Estimates from a network trained on simulations for materials that may not exist.

an ML model of a learned potential run on glassy O0.53As0.25S0.22 finished: mass density = 3.29 g cm⁻³
an ML model of a learned potential run on glassy Ta0.48Sc0.37La0.09Si0.06O2.01 finished: mass density = 5.95 g cm⁻³
an ML model of a learned potential run on amorphous Si52Mo48 oxynitride with 34% N finished: mass density = 3.82 g cm⁻³
an ML model of a learned potential run on amorphous As50Ta29Al21 oxynitride with 10% N finished: mass density = 4.76 g cm⁻³
an ML model of a learned potential run on amorphous As29Sb18Si9S40Se4 finished: mass density = 3.59 g cm⁻³
an ML model of a learned potential run on glassy Sc0.58Si0.4Ti0.02O1.71 finished: mass density = 3.15 g cm⁻³
an ML model of a learned potential run on amorphous Si69Mg22Ti9 oxide finished: mass density = 2.41 g cm⁻³
an ML model of a learned potential run on glassy silicon tantalum scandium titanium oxynitride (Si0.38Ta0.32Sc0.17Ti0.13O1.24N0.557) finished: mass density = 4.88 g cm⁻³
an ML model of a learned potential run on amorphous Ta46As36Y18 oxide finished: mass density = 5.53 g cm⁻³
an ML model of a learned potential run on amorphous Cu51Si43Y6 oxynitride with 31% N finished: mass density = 3.53 g cm⁻³
an ML model of a learned potential run on glassy Se0.77Si0.15As0.08 finished: mass density = 3.65 g cm⁻³
an ML model of a learned potential run on glassy silicon strontium yttrium oxynitride (Si0.42Sr0.42Y0.16O0.879N0.414) finished: mass density = 3.97 g cm⁻³
an ML model of a learned potential run on glassy S0.79As0.09Si0.08Ge0.04 finished: mass density = 2.12 g cm⁻³
an ML model of a learned potential run on glassy Se0.58Ge0.27Si0.15 finished: mass density = 3.97 g cm⁻³
an ML model of a learned potential run on amorphous Si46Al44La10 oxide finished: mass density = 2.93 g cm⁻³
an ML model of a learned potential run on glassy Si0.57Al0.29Ti0.14O1.86 finished: mass density = 2.44 g cm⁻³
an ML model of a learned potential run on glassy Te0.67Si0.33 finished: mass density = 4.24 g cm⁻³
an ML model of a learned potential run on amorphous Ga79Ta21 oxide finished: mass density = 5.06 g cm⁻³
an ML model of a learned potential run on amorphous La73Si27 oxide finished: mass density = 5.41 g cm⁻³
an ML model of a learned potential run on glassy Se0.88As0.12 finished: mass density = 4.11 g cm⁻³
an ML model of a learned potential run on amorphous Si13Ga13S74 finished: mass density = 2.13 g cm⁻³
an ML model of a learned potential run on amorphous SiYAlMgOxNy (Si:Y:Al:Mg = 60:20:10:10, O:N = 77:23) finished: mass density = 3.23 g cm⁻³
an ML model of a learned potential run on amorphous Si14Ge23Sb6S57 finished: mass density = 2.72 g cm⁻³
an ML model of a learned potential run on glassy Te0.78Sb0.17Ga0.05 finished: mass density = 5.94 g cm⁻³